Surrogate-model predictions

ML-estimated r²SCAN+rVV10 predicts that Pm-3m LiTl(100) on P63/mmc WB2(0001) has a work of separation per unit area of 2.53 J m-2.
ML-estimated r²SCAN+rVV10 gives a Fd-3m Bi2Ir2O7(110)/Fd-3m Ca2Ta2O7(110) stack (remark: this method failed a lab check: work of separation) a work of separation per unit area of 2.98 J m-2.